These calculated values have been blurred a little, so none is exact

Compound	Symmetry	System	Functional	Remark	Result
4H-SiC	P63mc	Al_Si-Al_Si complex	approximate HSE06	-	binding energy evaluated at mid-gap -0.75 eV
bixbyite In2O3	Ia-3	Hf_In-V_O pair	approximate HSE06	-	binding energy of the complex formed via Hf_In(+1) + v_O(+2) → Hf_In–v_O(+3) -1.04 eV
cubic Y2O3	Ia-3	fluorine atom occupying an oxygen site next to a hydrogen atom at an interstitial site	approximate HSE06	-	neutral-state association energy 2.99 eV
tetragonal SnO	-	O monovacancy paired with the Ga-on-Sn substitution at nearest-neighbour distance	approximate HSE06	-	binding energy evaluated at the conduction band's bottom 0.35 eV
CaF2	Fm-3m	H on interstitial sites [-1], fluorite-type	approximate r2SCAN	-	long-range migration barrier (in all three dimensions) 0.92 eV
cubic BN	-	O_N-O_N complex	approximate HSE06	-	binding energy (positive if they attract) (O_N(-1) + O_N(+1) → O_N–O_N(0)) 2.07 eV
GaN	-	P_i, q = -1, wurtzite	approximate HSE06	In r2SCAN a form with the displaced host atom further from the guest, or the host further rearranged, lies up to 0.5 eV below the lowest compact form	diffusion barrier (within the (0 0 1) plane) 1.65 eV
θ-Al2O3	-	first-neighbour pair formed by one Si atom in place of a host Al atom and a single Si atom replacing Al	approximate HSE06	-	binding energy for Si_Al(-1) + Si_Al(+1) → Si_Al–Si_Al(0) 2.04 eV
polar orthorhombic HfO2	-	substitutional scandium on the hafnium sublattice paired with substitutional titanium on the hafnium sublattice	approximate HSE06	some electrons of Sc_Hf–Ti_Hf(-6) may be the host's own; Sc_Hf–Ti_Hf(-6) may not be converged	fixed-charge binding energy (q = -6) -0.21 eV
monoclinic ZrO2	P21/c	Hf_Zr-Mg_Zr pair	approximate HSE06	the host may rearrange around Hf_Zr–Mg_Zr(+1)	energy of the +1/0 transition below the conduction band bottom 5.41 eV
α-quartz SiO2	-	Mg_Si-Li_i pair	approximate HSE06	the host may rearrange around Mg_Si(0)	defect-pair binding energy for Mg_Si(0) + Li_i(+1) → Mg_Si–Li_i(+1) 0.68 eV
bulk 2H-WSe2	-	single Se vacancy with N substituting for Se as its nearest neighbour	approximate HSE06	-	fixed-charge binding energy (q = 0) 0.5 eV
Si2N2O	Cmc21	N_O-V_O pair	approximate HSE06	at or just beyond a band edge in HSE06	-2/-3 charge-state transition energy above the VBM 6.64 eV
β-Ga2O3	C2/m	substitutional Al on the Ga site with the Ca_Ga substitutional defect as its nearest neighbour	approximate HSE06	-	0/-1 charge-state transition energy above the VBM 1.43 eV
2H-AlN	-	complex of hafnium replacing an aluminum atom and a H_i interstitial	approximate HSE06	at or just beyond a band edge in HSE06	transition level for -1/-2 relative to the VBM 5.23 eV
HfZrO4	Pc	La at a Zr site paired with substitutional Ta on the Hf sublattice, an ordered alloy	approximate HSE06	some electrons of La_Zr–Ta_Hf(-4) may be the host's own	E_C − ε(-1/-4) 0.35 eV